At the ML-HSE06 level, Sb on Te's site in Bi2Te2S (R-3m) (remark: further charges may be stable) shows a (1-/0) thermodynamic transition level above the valence band edge of 0.02 eV.
At the ML-r²SCAN level, Pu10Ta5As2P4 (C2/m) shows an ωp of 1.29 eV.
According to ML-r²SCAN, KSr4TbW2O12 (P21/c) has an electronic contribution to the dielectric constant of 4.01.
According to ML-r²SCAN with hybrid band edges, after melting in r²SCAN, the interface between a-In0.6Hf0.4O1.7 and SiGe (remark: this method failed a lab check) has a conduction band offset (CBO, In0.6Hf0.4O1.7 minus SiGe) of -0.16 eV.
According to ML-r²SCAN, Y3RhZn2 (P4/mmm) has a formation energy of -0.55 eV atom⁻¹.
At the ML-r²SCAN with HSE06's shift level, a-Se-Ti-Ta (21 at.% Ti and 6 at.% Ta, balance Se) (remark: a learned potential made the glass; this method failed a lab check) shows an estimated optical gap E_opt from Tauc extrapolation of 1.57 eV.
At the ML-r²SCAN level, the (20-1) Hf12O23 surface (P1) shows a γ_surf of 1.28 J m-2.
At the ML-HSE06 level, a Te_O center in LiNbO3 (lithium niobate) (R-3) (remark: further charges may be stable) shows a (1-/0) thermodynamic transition level above the valence band edge of 4.19 eV.
At the ML-r²SCAN level, Sr6RhAgAu (P-31c) shows an estimated VBM–CBM gap of 0.00 eV.
At the ML-r²SCAN+U level, CsCrV2O7 (P2/c) (at 300 K) shows a monoisotopic lattice thermal conductivity of 3.8 W/(m K).
According to ML-r²SCAN, LiGe2N3 (P-1) (remark: without LO-TO splitting) has a maximum zone-center phonon frequency (no LO-TO splitting) of 883 cm^-1.
According to ML-r²SCAN, Hf9Sc3Ti4Po8 (I4/m) has a bulk modulus B0 of 72 GPa.